{"formula": "Al0.875Ga0.125Sb/Al0.9375Ga0.0625As on GaSb(001)", "xc": "ML-HSE06 + SOC", "remark": "this method failed a lab check", "conduction band discontinuity ΔE_c (positive if higher in Al0.9375Ga0.0625As) [eV]": -0.64}
{"formula": "MgS/Al0.875Ga0.125As0.25Sb0.75 heterostructure, (001) orientation, at the in-plane lattice constant of In0.0125Al0.9875As", "xc": "ML-HSE06 + SOC", "remark": "this method failed a lab check", "conduction band discontinuity ΔE_c (positive if higher in Al0.875Ga0.125As0.25Sb0.75) [eV]": -0.27}
{"formula": "In0.5Al0.375Ga0.125As/Zn0.375Cd0.25Mg0.375S0.125Se0.875 on ZnTe(001)", "xc": "ML-HSE06 + SOC", "remark": "this method failed a lab check", "conduction band discontinuity ΔE_c (positive if higher in Zn0.375Cd0.25Mg0.375S0.125Se0.875) [eV]": 0.30}
{"formula": "InxGa1−xAs (x = 0.8125)/InxAl1−xSb (x = 0.1875) heterostructure, (001) orientation, at the in-plane lattice constant of InAs", "xc": "ML-HSE06 + SOC", "remark": "this method failed a lab check", "conduction band discontinuity ΔE_c (positive if higher in In0.1875Al0.8125Sb) [eV]": 1.33}